Machine-learning estimates, not calculations

ML-r2SCAN+rVV10 run on ZrIr₃(110)/hafnium ditelluride (0001) junction finished: work of separation W_sep = 1.8 J/m²
ML-r2SCAN+rVV10 run on P6/mmm SrPd5(0001) on P-3c1 Mg4Nb2O9(0001) (remark: this method failed a lab check: work of separation) finished: work of separation W_sep = 1.26 J/m²
ML-r2SCAN+rVV10 run on cubic lead titanate (100)/barium ditelluride (101) junction finished: work of separation W_sep = 0.7 J/m²
ML-r2SCAN+rVV10 run on Nb₂₁S₈(110)/copper(100) junction finished: work of separation W_sep = 3.44 J/m²
ML-r2SCAN+rVV10 run on P213 RuSi(110) on Fm-3m Na2Se(110) finished: work of separation W_sep = 1.13 J/m²
ML-r2SCAN+rVV10 run on Pm-3m SrTl(100) on Fd-3m LaMg2(100) finished: work of separation W_sep = 1.93 J/m²
ML-r2SCAN+rVV10 run on nickel(001)/Ti-terminated pentatitanium trisilicide (10−11) interface (remark: this method has passed no lab check, and failed one on pairs that react) finished: work of separation W_sep = 4.48 J/m²
ML-r2SCAN+rVV10 run on tetragonal molybdenum dioxide (101)/molybdenum mononitride (11-20) junction finished: work of separation W_sep = 3.69 J/m²
ML-r2SCAN+rVV10 run on Imma Zn2SnO4(101) [spinel (111)] on P-3m1 Ge2Sb2Te5(0001) finished: work of separation W_sep = 0.45 J/m²
ML-r2SCAN+rVV10 run on HoTl(111)/rhombohedral lanthanum aluminate (0001) junction (remark: this method failed a lab check: work of separation) finished: work of separation W_sep = 1.62 J/m²
ML-r2SCAN+rVV10 run on Pt₂Te₃(0001)/ruthenium(10-10) junction finished: work of separation W_sep = 2.16 J/m²
ML-r2SCAN+rVV10 run on lithium(110)/zirconium(0001) junction finished: work of separation W_sep = 1.95 J/m²
ML-r2SCAN+rVV10 run on Co₂Al₉(001)/titanium diselenide (0001) junction finished: work of separation W_sep = 1.11 J/m²
ML-r2SCAN+rVV10 run on silicon diselenide (110)/Sr₂In₂O₅(100) junction finished: work of separation W_sep = 0.55 J/m²
ML-r2SCAN+rVV10 run on NbRu(111)/silicon ditelluride (10-10) junction finished: work of separation W_sep = 3.04 J/m²
ML-r2SCAN+rVV10 run on Pa-3 MgTe2(110) on P42/nmc HfO2(100) finished: work of separation W_sep = 0.92 J/m²
ML-r2SCAN+rVV10 run on ruthenium(0001)/corundum-structured alumina(0001) interface (remark: this method failed a lab check: a work of adhesion's change between two substrates) finished: work of separation W_sep = 1.17 J/m²
ML-r2SCAN+rVV10 run on titanium aluminide (110)/lanthanum indate (100) junction (remark: this method failed a lab check: work of separation) finished: work of separation W_sep = 2.31 J/m²
ML-r2SCAN+rVV10 run on YRh₂(110)/KLaO₂(10-14) junction (remark: this method failed a lab check: work of separation) finished: work of separation W_sep = 1.39 J/m²
ML-r2SCAN+rVV10 run on germanium(111)/gallium(II) sulfide (0001) junction finished: work of separation W_sep = 0.33 J/m²
ML-r2SCAN+rVV10 run on Ti₃AlC(110)/Zr₃AlN(001) junction finished: work of separation W_sep = 3.68 J/m²
ML-r2SCAN+rVV10 run on Im-3m Cr(100) on F-43m ZrCoBi(100) (remark: this method failed a lab check: work of separation) finished: work of separation W_sep = 2.3 J/m²
ML-r2SCAN+rVV10 run on Pnma NiSi(111) on I4/mmm K2HgO2(110) (remark: this method failed a lab check: work of separation) finished: work of separation W_sep = 1.24 J/m²
ML-r2SCAN+rVV10 run on cerium(111)/lithium oxide (110) interface (remark: this method failed a lab check: a work of adhesion's change between two substrates) finished: work of separation W_sep = 1.37 J/m²
ML-r2SCAN+rVV10 run on tantalum(110)/Ba₄Sb₂O(101) junction (remark: this method failed a lab check: work of separation) finished: work of separation W_sep = 1.36 J/m²
ML-r2SCAN+rVV10 run on TbZn(110)/strontium oxide (100) junction (remark: this method failed a lab check: work of separation) finished: work of separation W_sep = 1.02 J/m²
ML-r2SCAN+rVV10 run on ruthenium monosilicide (100)/Ag₂GeS₃(110) junction finished: work of separation W_sep = 1.8 J/m²
ML-r2SCAN+rVV10 run on tungsten diphosphide (010)/lead chloride (100) junction (remark: this method failed a lab check: work of separation) finished: work of separation W_sep = 0.38 J/m²
ML-r2SCAN+rVV10 run on P4/mmm MnAl(001) on P21/m HfTe3(001) finished: work of separation W_sep = 1.6 J/m²
ML-r2SCAN+rVV10 run on MgRh₂O₄(100)/Ba₂BiSbO₆(01-12) junction finished: work of separation W_sep = 1.58 J/m²
ML-r2SCAN+rVV10 run on ScPt₃(111)/platinum diselenide (0001) junction finished: work of separation W_sep = 1.63 J/m²
ML-r2SCAN+rVV10 run on cerium(001)/Hf-terminated strontium hafnate (010) interface (remark: this method failed a lab check: a work of adhesion's change between two substrates) finished: work of separation W_sep = 1.75 J/m²